Estimated by a model fitted to DFT

At the estimated r2SCAN+rVV10 level, the TaO₂ (100) (P4₂/mnm)/Zr₃AlN (001) (Cmcm) interface shows a work of separation of 1.94 J/m².

According to estimated r2SCAN+rVV10, the Cu₁₅Si₄ (100) (I4̄3d)/MgAu (100) (Pm3̄m) interface has a work of separation of 2.44 J/m².

At the estimated r2SCAN+rVV10 level, the Be (0001) (P6₃/mmc)/PdSb₂ (111) (Pa3̄) interface shows a work of separation of 2.38 J/m².

At the estimated r2SCAN+rVV10 level, the TiO2-terminated cubic perovskite-structured SrTiO₃ (001)/Li (110) interface (remark: this method failed a lab check: a work of adhesion's change between two substrates) shows a work of separation of 2 J/m².

At the estimated r2SCAN+rVV10 level, the Cu₆Sn₅ (001) (C2/c)/Zr₃Ge (100) (P4₂/n) interface shows a work of separation of 3.04 J/m².

At the estimated r2SCAN+rVV10 level, the rock salt-structured LiCl (110)/Al (111) interface (remark: this method failed a lab check: a work of adhesion's change between two substrates) shows a work of separation of 0.28 J/m².

According to estimated r2SCAN+rVV10, the rutile-structured SnO₂ (110)/Al₃Sc (111) interface (remark: this method failed a lab check: a work of adhesion's change between two substrates) has a work of separation of 2.24 J/m².

According to estimated r2SCAN+rVV10, the Ir (111) (Fm3̄m)/Li₂Te (111) (Fm3̄m) interface (remark: this method failed a lab check: work of separation) has a work of separation of 1.19 J/m².

At the estimated r2SCAN+rVV10 level, the HfSi₂ (010) (Cmcm)/GeAsSe (001) (Pnna) interface (remark: this method failed a lab check: work of separation) shows a work of separation of 2.05 J/m².

According to estimated r2SCAN+rVV10, P-6m2 NbN(10-11) on Fm-3m ThSe(100) has a work of separation of 2.04 J/m².

According to estimated r2SCAN+rVV10, the LaSb (100) (Fm3̄m)/ZnSnO₃ (112̄0) (R3c) interface (remark: this method failed a lab check: work of separation) has a work of separation of 1.7 J/m².

At the estimated r2SCAN+rVV10 level, Fm-3m Co2FeSi(111) on P63/m Nb3Se4(11-20) shows a work of separation of 2.01 J/m².

According to estimated r2SCAN+rVV10, the Sn (110) (I4₁/amd)/CdSnAs₂ (110) (I4̄2d) interface (remark: this method failed a lab check: work of separation) has a work of separation of 0.92 J/m².

At the estimated r2SCAN+rVV10 level, the Li₂CeP₂ (0001) (P3̄m1)/CdS (111)A (F4̄3m) interface shows a work of separation of 0.95 J/m².

According to estimated r2SCAN+rVV10, the CdS (101̄0) (P6₃mc)/InAs (100) (F4̄3m) interface has a work of separation of 0.59 J/m².

At the estimated r2SCAN+rVV10 level, Pmmn Cu3Ge(100) on Pm-3m PrMg(100) shows a work of separation of 2.21 J/m².

According to estimated r2SCAN+rVV10, the ScRh₃ (100) (Pm3̄m)/Ca₄Bi₂O (001) (I4/mmm) interface (remark: this method failed a lab check: work of separation) has a work of separation of 1.81 J/m².

At the estimated r2SCAN+rVV10 level, the TaTe₂ (201̄) (C2/m)/CuAu (101) (P4/mmm) interface shows a work of separation of 1 J/m².

At the estimated r2SCAN+rVV10 level, the TiSi (001) (Pnma)/DyH₂ (111) (Fm3̄m) interface shows a work of separation of 2.21 J/m².

According to estimated r2SCAN+rVV10, the GaAs (111)B (F4̄3m)/SrSi₆N₈ (010) (Imm2) interface has a work of separation of 0.89 J/m².

According to estimated r2SCAN+rVV10, the TiN (100) (Fm3̄m)/BaO₂ (001) (I4/mmm) interface (remark: this method failed a lab check: work of separation) has a work of separation of 1.5 J/m².

At the estimated r2SCAN+rVV10 level, the PdAs₂ (110) (Pa3̄)/Ag (110) (Fm3̄m) interface shows a work of separation of 1.74 J/m².

According to estimated r2SCAN+rVV10, the WB (112) (I4₁/amd)/LuS (100) (Fm3̄m) interface has a work of separation of 2.36 J/m².

According to estimated r2SCAN+rVV10, the Pt (100) (Fm3̄m)/Ti₃AlC₂ (0001) (P6₃/mmc) interface has a work of separation of 6.79 J/m².